Approximate values from a learned model for materials that may not exist (not calculations).

K0.5Na0.5TaO3/KTaO3 on K0.5Na0.5TaO3(001) | an ML model of a dielectric-dependent hybrid + spin-orbit coupling (remark: this method failed a lab check) | conduction band lineup (KTaO3 measured from K0.5Na0.5TaO3): -0.13 eV
monoclinic AgAuO2 (space group P2_1/c), Sr on the Ag site (Sr_Ag) | ML-HSE06 (remark: further charges may be stable) | (+1/0) level relative to the valence band maximum: 1.78 eV
orthorhombic AgFeF4 (space group Cmcm), at T = 300 K | ML-r2SCAN+U | isotope-pure lattice thermal conductivity (LTC): 1.53 W/(m K)
Cu3VS4(110) [P-43m]/AlF3(01-12) [R-3c] | ML-r2SCAN+rVV10 (remark: this method failed a lab check) | work of separation: 0.49 J/m^2
Pd(111) contact to 1L ZrS3 | ML-r2SCAN+rVV10 with HSE06 band edges (remark: this method failed a lab check) | Schottky barrier height for electrons: 0.43 eV
Si0.62La0.21Ti0.17O1.028N0.578 glass | an ML model of a learned potential | mass per unit volume: 3.81 g/cm3
hexagonal NiZrO2 (space group P6_3/mmc), Sc on the Ni site (Sc_Ni), under the most favorable growth conditions for the defect | ML-r2SCAN with HSE06 band edges (remark: further charges may be stable) | energy of defect formation with the Fermi level at the gap centre: 2.61 eV
tetragonal La2YGaN (space group P4/mmm), (101) surface | ML-r2SCAN | E_surf: 1.09 J/m^2
50.7SiO2·19.4Sc2O3·15.7Ta2O5·14.2La2O3 glass | ML-r2SCAN (remark: a learned potential made the glass) | form. energy: -3.29 eV per atom
CaY2TiO6 (space group Cmmm) | ML-r2SCAN | αV/3 at room temperature: 8.0 10⁻⁶/K
orthorhombic NaNb2O4 (space group Pbcm) | ML-r2SCAN | electronic contribution to the dielectric constant: 8.01
cubic Sc4MnNi (space group F-43m) | ML-r2SCAN | incompressibility: 69 GPa